Estimated by a model fitted to DFT

[estimated r2SCAN+rVV10] P63/mmc Tm(10-11) on P4/mmm MnAl(001): work of separation = 3.04 J/m²
[estimated r2SCAN+rVV10] monoclinic Lu2WO6(001)/tetragonal ZnP2(001) junction: work of separation = 1.16 J/m²
[estimated r2SCAN+rVV10] face-centered cubic Au(110)/tetragonal CoSn2(101) junction: work of separation = 2.03 J/m²
[estimated r2SCAN+rVV10] tetragonal NbPd3(001)/trigonal Ho2O2Se(01-11) junction (remark: this method failed a lab check: work of separation): work of separation = 2.13 J/m²
[estimated r2SCAN+rVV10] palmierite-type Sr3V2O8(01-12)/cubic Cu3VS4(110) junction: work of separation = 1.03 J/m²
[estimated r2SCAN+rVV10] Fm-3m Al(111) on Pa-3 CoS2(100): work of separation = 1.58 J/m²
[estimated r2SCAN+rVV10] Pnma Bi2S3(100) on Pnma MoO3(100): work of separation = 0.24 J/m²
[estimated r2SCAN+rVV10] cubic TaC(100)/tetragonal ZrAl3(001) junction: work of separation = 2.12 J/m²
[estimated r2SCAN+rVV10] Na(110)/CoSi(110) (remark: this method has passed no lab check, and failed one on pairs that react): work of separation = 1.5 J/m²
[estimated r2SCAN+rVV10] orthorhombic Sb2S3(101)/cubic FeS2(100) junction: work of separation = 0.49 J/m²
[estimated r2SCAN+rVV10] orthorhombic YGe(111)/chalcopyrite AgAlTe2(101) junction (remark: this method failed a lab check: work of separation): work of separation = 0.99 J/m²
[estimated r2SCAN+rVV10] cubic Fe(110)/cubic C(110) junction (remark: this method failed a lab check: work of separation): work of separation = 5.13 J/m²
[estimated r2SCAN+rVV10] Pnnm Zr2Se(110) on P-6m2 ZrTe(10-11): work of separation = 2.46 J/m²
[estimated r2SCAN+rVV10] orthorhombic SrGd2O4(001)/NaCl-type TbN(100) junction: work of separation = 1.03 J/m²
[estimated r2SCAN+rVV10] hexagonal V2AlC(0001)/orthorhombic LaAsTe(001) junction (remark: this method failed a lab check: work of separation): work of separation = 2.44 J/m²
[estimated r2SCAN+rVV10] face-centered cubic Al(110)/fluorite-type PtIn2(111) junction: work of separation = 1.84 J/m²
[estimated r2SCAN+rVV10] rhombohedral Y2C(0001)/cubic CoSi(100) junction: work of separation = 3.32 J/m²
[estimated r2SCAN+rVV10] cubic MgPd(100)/tetragonal Zr3Ge(100) junction: work of separation = 3.71 J/m²
[estimated r2SCAN+rVV10] Ru(0001)/C49-type TiSi2(010) (remark: this method has passed no lab check, and failed one on pairs that react): work of separation = 4.76 J/m²
[estimated r2SCAN+rVV10] tetragonal Sn(100)/tetragonal BaMoO4(001) junction (remark: this method failed a lab check: work of separation): work of separation = 0.36 J/m²
[estimated r2SCAN+rVV10] B1 HoAs(100)/hexagonal Na3P(0001) junction (remark: this method failed a lab check: work of separation): work of separation = 0.62 J/m²
[estimated r2SCAN+rVV10] bixbyite Dy2O3(110)/cubic GaP(110) junction: work of separation = 1.4 J/m²
[estimated r2SCAN+rVV10] Fm-3m NiSi2(111) on Fm-3m Al(111): work of separation = 1.8 J/m²
[estimated r2SCAN+rVV10] Pnma PdGe(011) on Pmmn RuB2(001): work of separation = 2.66 J/m²